Machine-learning estimates, not calculations

We ran estimated r²SCAN+rVV10 on TaB(001) [Cmcm] on HgI2(001) [P42/nmc] (remark: this method failed a lab check: work of separation) and found that its work of separation is 1.5 J/m^2. When Ni(110) [Fm-3m] on BeSe(111)A [F-43m] is calculated with estimated r²SCAN+rVV10 (remark: this method failed a lab check: work of separation), the work of separation is 2 J/m^2. When Al(110) [Fm-3m] on Na2Se(111) [Fm-3m] is calculated with estimated r²SCAN+rVV10 (remark: this method failed a lab check: work of separation), the work of separation is 0.4 J/m^2. When BaMoO3(100) [Pm-3m] on InTe(100) [Fm-3m] is calculated with estimated r²SCAN+rVV10, the work of separation is 1 J/m^2. We ran estimated r²SCAN+rVV10 on V3Sb(100) [Pm-3n] on NbGe2(10-10) [P6222] and found that its work of separation is 3.6 J/m^2. When I4/mcm Ta5Si3(110) on P-31m CaSb2O6(10-11) is calculated with estimated r²SCAN+rVV10 (remark: this method failed a lab check: work of separation), the work of separation is 3.5 J/m^2. We ran estimated r²SCAN+rVV10 on Pm-3m Fe4N(111) on Pnnm RuAs2(010) (remark: this method failed a lab check: work of separation) and found that its work of separation is 3.1 J/m^2. When Co2MnSn(111) [Fm-3m] on PbS(111) [Fm-3m] is calculated with estimated r²SCAN+rVV10 (remark: this method failed a lab check: work of separation), the work of separation is 1.9 J/m^2. When Pnnm PtGe2(010) on R-3m B13C2(0001) is calculated with estimated r²SCAN+rVV10, the work of separation is 2.4 J/m^2. We ran estimated r²SCAN+rVV10 on Si3N4(10-10) [P63/m] on CaPdF6(01-12) [R-3] and found that its work of separation is 2.3 J/m^2. We ran estimated r²SCAN+rVV10 on Na2HgO2(001) [I4/mmm] on MgF2(101) [P42/mnm] and found that its work of separation is 0.3 J/m^2. When FeCo(110) [Pm-3m] on Ti(0001) [P63/mmc] is calculated with estimated r²SCAN+rVV10, the work of separation is 5.5 J/m^2.